Values estimated by a neural network for materials that may not exist.

ML-r²SCAN with HSE06 band edges predicts that an antimony-on-selenium substitution in RuW2Se4 (P-1, #2) (remark: further charges may be stable) has a (0/-) acceptor level below the conduction band of 0.76 eV.

ML-r2SCAN meta-GGA gives Pd5PtAl2 (Pbam) an optical reflectivity R at 650 nm of 61.2 %.

ML-r2SCAN meta-GGA gives CaSc3Mn4Si4 (P4mm, #99) a root-mean-square Fermi velocity of 1.70 ×10⁵ m/s.

ML-r2SCAN meta-GGA predicts that Sr4CaLa2Ti4Cu3Ag (Pmm2, #25) has a maximum ρλ over the transport axes of 79 ×10⁻¹⁶ Ω m².

ML-r2SCAN meta-GGA predicts that KTe2O6 (P-31m, #162) has an optical reflectivity R at 650 nm of 8.8 %.

ML-r2SCAN meta-GGA predicts that K2Ga2O3F2 (C2/m, #12) has a predicted derivative of the smallest direct gap with respect to ln V of -2.87 eV.

ML-r²SCAN+U predicts that MnTi2O6 (Pbcn, #60) has a transverse contraction ratio of 0.283.

ML-r2SCAN meta-GGA gives Mn4Ni4SbAs3 (P-43m, #215) a mean interband ε″ (800–2500 nm) of 10.4.